Machine-learning estimates, not calculations

compound; space group; case; theory; remark; result
anatase TiO2; -; Li_i interstitial beside K in place of one Ti atom; ML-estimated HSE06; shallow levels aren't counted; ε(0/-2) − E_V 1.66 eV
α-Al2O3; R-3c; complex of the C_i defect and the Cu_i defect at nearest-neighbour separation; ML-predicted HSE06; shallow levels aren't counted; E(+3/+2) − E_VBM 2.3 eV
cubic In2O3; -; substitutional Zn on the In site in the first coordination shell of Te occupying one O site; ML-predicted HSE06; shallow levels aren't counted; energy of the +1/-1 transition above the valence band top 1.89 eV
o-HfO2; Pca21; barium at a hafnium site paired with substitutional yttrium on the hafnium sublattice; ML-estimated HSE06; -; reaction energy gain for Ba_Hf(-2) + Y_Hf(-1) → Ba_Hf–Y_Hf(-3) -0.24 eV
monoclinic ZrO2; P21/c; first-neighbour pair formed by Sr on the Zr sublattice and substitutional Ta on the Zr site; estimated HSE06; -; binding energy associated with Sr_Zr(0) + Ta_Zr(+1) → Sr_Zr–Ta_Zr(+1) 0.13 eV
4H-SiC; -; N_C substitutional defect and one Sn atom in place of a host C atom side by side; ML-estimated HSE06; -; association energy for N_C(+1) + Sn_C(+1) → N_C–Sn_C(+2) -0.11 eV
cubic GaAs; -; single W atom replacing Ga paired with S substituting for As at nearest-neighbour distance; ML-predicted HSE06; -; neutral complex dissociation energy 0.89 eV
diamond cubic Si; -; Au_Si substitutional defect as a nearest neighbour of a single Pd atom replacing Si; surrogate HSE06; -; fixed-charge binding energy (q = -2) 1.37 eV
wurtzite BeO; -; one P atom in place of a host Be atom immediately neighbouring Ag at a site normally held by Be; ML-estimated HSE06; -; binding energy (attraction positive) for Ag_Be(-1) + P_Be(+1) → Ag_Be–P_Be(0) 0.98 eV
zinc-blende BAs; -; empty As lattice site in the first coordination shell of the K_B substitutional defect; estimated HSE06; shallow levels aren't counted; transition level for 0/-1 relative to the VBM 0.87 eV
β-N4Si3; -; Li interstitial neighboring a vanadium interstitial; surrogate hybrid DFT (HSE06); -; association energy (Li_{i} (q = +1) + vanadium_{i} (q = -1) -> (Li_{i}–vanadium_{i}) (q = 0), > 0 is attractive) 1.72 eV
rock-salt MgO; -; B on Mg's site next to Y on Mg's site; ML-predicted HSE06; -; equilibrium binding energy at the valence band's top 0.07 eV